Properties predicted by machine learning for real and hypothetical materials (not first-principles results)

Within ML-r2SCAN+U, Cs3CeCl6 [Fm-3m, #225] is found to have an electron effective mass of 24 electron masses.

Within ML-r2SCAN+rVV10, Na2SO4·8H2O [P-1] is found to have an electron effective mass of 0.5 electron masses.

Within ML-r2SCAN, without spin-orbit coupling, over all directions, MgInAlSiO6 [P21, #4] is found to have an electron effective mass of 0.4 electron masses.

Sr2Cu7(AsO4)6 [P-1] was studied in ML-r²SCAN, where its electron effective mass equals 14 electron masses.